Output of a DFT surrogate for possibly hypothetical materials (not first-principles results)

We ran ML-r²SCAN on the (010) surface of CdBe2Se3 (space group Cc) and found that its estimated surface band gap is 2.74 eV.

We ran ML-r²SCAN+U on the (010) face of Al₃Cl₃F₉GaMn₂ (space group C2/c) and found that its estimated surface band gap is 3.74 eV.

When the (10-1) face of CuMnO₈P₂ (space group C2/m) is calculated with ML-r²SCAN, the estimated surface band gap is 0.26 eV.

When the (101) face of Zn₇(CN₂)₆(OH)F (space group P2₁/c) is calculated with ML-r²SCAN+rVV10, the estimated surface band gap is 2.54 eV.

We ran ML-r²SCAN on the (01-12) surface of CuFeO2 (space group R-3m) and found that its estimated surface band gap is 0.83 eV.

When the (101) face of BeIn₂S₄ (space group I-42m) is calculated with ML-r²SCAN, the estimated surface band gap is 1.84 eV.

When the (11-20) face of F₆K₂NaSc (space group R-3m) is calculated with ML-r²SCAN, the estimated surface band gap is 6.85 eV.

We ran ML-r²SCAN on the (001) face of ordered ZnGeSb₀.₅P₁.₅ (space group C2) and found that its estimated surface band gap is 0.68 eV.

When the (001) surface of Ca2CdSb2 (space group Ibam) is calculated with ML-r²SCAN+rVV10, the estimated surface band gap is 0.56 eV.

When the (101) surface of Ge28H28Cl2Cd2N4O10 (space group P-1) is calculated with ML-r²SCAN+rVV10, the estimated surface band gap is 1.91 eV.

When the (0001) face of Ca₂O₅Ra₃ (space group R-3) is calculated with ML-r²SCAN, the estimated surface band gap is 1.66 eV.

We ran ML-r²SCAN on the (10-1) face of Al₄MgO₇ (space group C2/c) and found that its estimated surface band gap is 3.86 eV.